formula	method	remark	gate electrode EWF [eV]
a-Al2O3 covered by crystalline Nb3Pt	ML-r2SCAN	a learned potential made the glass; this method failed a lab check	4.15
a-HfSiO4 covered by AuBa, interfacial oxygen 4.5 nm⁻²	ML-r2SCAN	a learned potential made the glass; this method failed a lab check	3.86
a-SiO2 covered by Zr3Y	ML-r2SCAN	a learned potential made the glass; this method failed a lab check	3.35
a-Al2O3 covered by Ba3Nb	ML-r2SCAN	a learned potential made the glass; this method failed a lab check	3.26
a-ZrO2 covered by Rh3V	ML-r2SCAN	a learned potential made the glass; this method failed a lab check	4.50
ScY on amorphous ZrO2	ML-r2SCAN	a learned potential made the glass; this method failed a lab check	3.58
Mg3Mo on amorphous SiO2	ML-r2SCAN	a learned potential made the glass; this method failed a lab check	3.36
a-Al2O3 covered by OsV	ML-r2SCAN	a learned potential made the glass; this method failed a lab check	4.17